compound, symmetry, case, method, remark, result
Zr4In2Sn3Se11, Cc, -, ML-r2SCAN, -, energy of formation -1.06 eV/atom
NiBi2 in contact with β-Ga2O3(-201), -, -, ML-r²SCAN with HSE06 band edges, this method failed a lab check, electron barrier 0.47 eV
"NbPd3 in contact with Si(111), with F segregation", -, -, ML-r²SCAN with HSE06 band edges, this method failed a lab check, electron barrier 0.59 eV
Co3CuAl4, P4/mmm, "interchange of one Co atom and one Al atom, charge: 0", ML-r2SCAN, -, energy to exchange two nearby atoms 1.76 eV